Neither calculated nor measured, every value below is a machine-learned model's estimate of what the named method would find. Some random noise has been added.

For the Sc (0001)/In<sub>2</sub>O<sub>3</sub> (110) (bixbyite structure) interface with 2.8 atoms/nm² of oxygen (remark: not checked against measurements), the relaxed separation work (lower of the values for leaving the impurity on the film or on the substrate) expected from estimated r²SCAN is about 5.4 J/m^2.
The estimated r²SCAN interface segregation energy for antimony occupying one Ge site at the interface that Ge (110) forms with CoSi<sub>2</sub> (remark: an idealized interface) is -1.15 eV.
The estimated HSE binding energy (positive if bound) for neutral defects for C on O's site next to Sc on La's site in hexagonal La2O3 (P-3m1) is 0.11 eV.
The predicted relaxed separation work (lower of the values for leaving the impurity on the film or on the substrate) for Cr (110)/Sn-terminated Zr<sub>2</sub>SnC (0001) (211 MAX type) with 6.1e14 atoms/cm² of chromium between film and substrate (remark: this method has passed no lab check, and failed one on pairs that react), using estimated r²SCAN+rVV10, is about 2.8 J/m^2.
For the Cd (0001)/NiGe (111) (MnP type) interface with hydrogen impurities at 1.1e15 cm⁻² (remark: this method has passed no lab check, and failed one on pairs that react), the relaxed separation work expected from estimated r²SCAN+rVV10 is 0.6 J/m^2.
Our estimated r²SCAN estimate of the minimum segregation energy (interface minus semiconductor interior, at the most favourable site) for YGa (relaxed from COD 2310244) on Ge (100) with an interstitial oxygen atom at the interface (remark: an idealized interface) is -3.1 eV.
Estimated r²SCAN predicts the interface segregation energy (referenced to the dopant inside the semiconductor, negative if the best interface site attracts it) for the Er<sub>2</sub>Pt/Si (100) interface with one beryllium atom in place of a host Si atom (remark: an idealized interface) to be -1.4 eV.
The estimated HSE functional places the binding energy of the complex (positive means attraction) for neutral pair from neutral constituents for a tin–antimony defect pair ($\mathrm{Sn_{Hf}}$–$\mathrm{Sb_{Hf}}$) in zircon-type HfSiO$_{4}$ at 0.93 eV.
What does estimated HSE give for the complex binding energy for neutral pair from neutral constituents (positive = bound) of the Bi_O–F_O pair in rutile GeO2? 1.1 eV.
For a film of Bi (0001) on NiSi<sub>2</sub> (110) (fluorite type) with a sheet density of 7.3e14 fluorine atoms per cm² at the interface (remark: not checked against measurements), estimated r²SCAN gives the relaxed work of separation as about 0.3 J/m^2.
Our estimated HSE estimate of the binding energy (positive if they attract) (between neutral defects) for Ta on Si's site next to interstitial Ti in diamond cubic Si (Fd-3m) is 1.5 eV.
With estimated HSE, the binding energy of the complex (neutral defects, positive = bound) for Bi on Ge's site next to Pt on Ge's site in diamond-cubic Ge (Fd-3m) is 1.3 eV.
The estimated HSE Eb (isolated defects minus complex) for neutral pair from neutral constituents for Br at a substitutional site complexed with a N interstitial in diamond-cubic Ge is 1.88 eV.
